Estimated by a model fitted to DFT

Within ML-predicted r²SCAN+rVV10, orthorhombic Sr3As4 (010) covered by cubic PtSn2 (111) (remark: this method failed a lab check: work of separation) is found to have a work of separation of 0.9 J m⁻².

hexagonal zirconium (10-11) covered by hexagonal zirconium diboride (10-11) was studied in ML-predicted r²SCAN+rVV10, where its work of separation equals 4 J m⁻².

Within ML-predicted r²SCAN+rVV10, cubic potassium hexachloroplatinate (110) covered by orthorhombic chromium monoboride (111) (remark: this method failed a lab check: work of separation) is found to have a work of separation of 0.6 J m⁻².

Within ML-predicted r²SCAN+rVV10, cubic silicon (100) covered by monoclinic hafnium tritelluride (001) (remark: this method failed a lab check: work of separation) is found to have a work of separation of 0.9 J m⁻².

Within ML-predicted r²SCAN+rVV10, hexagonal gallium(II) sulfide (0001) covered by orthorhombic distrontium silicide (100) is found to have a work of separation of 0.7 J m⁻².

Within ML-predicted r²SCAN+rVV10, P63/mmc Na3P(0001) on P63/mmc MoSe2(0001) is found to have a work of separation of 0.4 J m⁻².

Within ML-predicted r²SCAN+rVV10, cubic MgCu2 (111) covered by cubic copper (110) is found to have a work of separation of 3.1 J m⁻².

Within ML-predicted r²SCAN+rVV10, tetragonal bismuth oxychloride (001) covered by cubic PrHg (100) (remark: this method failed a lab check: work of separation) is found to have a work of separation of 1.4 J m⁻².

Within ML-predicted r²SCAN+rVV10, Pnnm NiSb2(110) on Cmcm BaPd(010) is found to have a work of separation of 1.7 J m⁻².

monoclinic titanium monoxide (201) covered by tetragonal dimolybdenum nitride (001) was studied in ML-predicted r²SCAN+rVV10, where its work of separation equals 2.9 J m⁻².

cubic aluminum (111) covered by cubic ZrIr3 (111) was studied in ML-predicted r²SCAN+rVV10, where its work of separation equals 5 J m⁻².

Within ML-predicted r²SCAN+rVV10, Pa-3 RuTe2(110) on Pnnm CaBr2(010) is found to have a work of separation of 0.6 J m⁻².

Within ML-predicted r²SCAN+rVV10, cubic lanthanum hafnate (110) covered by cubic bismuth stannate (110) is found to have a work of separation of 2.6 J m⁻².

rhombohedral LaCuO3 (01-12) covered by cubic platinum (100) was studied in ML-predicted r²SCAN+rVV10, where its work of separation equals 3.1 J m⁻².

Within ML-predicted r²SCAN+rVV10, cubic ZrCoBi (110) covered by tetragonal molybdenum disilicide (001) (remark: this method failed a lab check: work of separation) is found to have a work of separation of 2.7 J m⁻².

tetragonal Pt3Ge (101) covered by hexagonal tantalum diboride (0001) was studied in ML-predicted r²SCAN+rVV10, where its work of separation equals 5.2 J m⁻².